Within ML-r²SCAN+rVV10, the (02-21) surface of Li2Hf3Te7 in R3 is found to have a surface energy γ of 0.47 J m⁻².